ML-r²SCAN gives BeF2 [Pna21] a predicted bandgap of 7.71 eV.

ML-r2SCAN with HSE06 band edges predicts that the TiNi2Ga–Si (111) interface (remark: this method failed a lab check) has an n-SBH of 0.38 eV.

ML-r2SCAN+rVV10 predicts that the (221) surface of ZrPAl2 [P4/mmm] has a specific surface energy of 1.03 J m⁻².

ML-HSE06 on a learned potential's paths predicts that C migration by the vacancy mechanism in LiTa3C2S2 [R-3m] (charge: 3, path: the easiest) has a migration energy of 2.73 eV.

ML-r2SCAN+rVV10 gives In2CdSiP4(001) [#121] a specific surface energy of 1.10 J m⁻².

an ML model of the study of adsorption in HSE06 (starting from r2SCAN's structures) predicts that the (110) surface of Y2Cu4GaGe3 [Pmc21] has an Ead of S using HSE06 of -2.01 eV.

ML-r2SCAN with HSE06 band edges gives the point defect F_{Mn} in MnZnSrSe3 [#63] (in the growth environment that most promotes this defect) (remark: further charges may be stable) an energy of defect formation with the Fermi level at the gap centre of 0.51 eV.

ML-r2SCAN+rVV10 predicts that Al2NiS3 [#156] (300 K) has a phonon thermal conductivity of the isotopically pure crystal of 18.5 W/m-K.

ML-r2SCAN+rVV10 with HSE06 band edges gives SiC2N4 (110) [Pn-3m] with a Sr3Sn2O7 (100) [Cmcm] overlayer a valence band offset ΔEv (positive if lower in SiC2N4) of 1.29 eV.

ML-HSE06 with spin–orbit coupling gives the interface of GaAs with Al0.25Ga0.75As0.8125Sb0.1875, strained to GaSb (001) (remark: this method failed a lab check) a conduction band offset ΔEc (positive if lower in GaAs) of 0.31 eV.

ML-r²SCAN predicts that crystalline MoNbC2 on amorphous SiO2 (remark: a learned potential made the glass; this method failed a lab check) has an effective work function of 4.16 eV.

ML-r2SCAN+rVV10 gives a film of CdTe (110) [F-43m] on HfO2 (10-1) [P21/c] (remark: this method failed a lab check) a work of separation (WoS) of 0.52 J m⁻².